Calculated results with some random noise added

Task: estimate the approximate DFT-HSE06 result for N on the O site adjacent to Ga on the Hf site (N(O)–Ga(Hf)) in ordered Hf0.5Zr0.5O2 (Pc) (ordered alloy) (remark: Ga_Hf–N_O(+6) may not be converged; Ga_Hf–N_O(+4) has rearranged away from the named sites).
Answer: transition level ε(+6/+4) measured from the VBM 0.43 eV

Q: What does approximate DFT-HSE06 give for La on Hf's site next to Y on Hf's site in HfO2 (Pca21)?
A: The transition level ε(0/-2) measured from the VBM is 0.94 eV.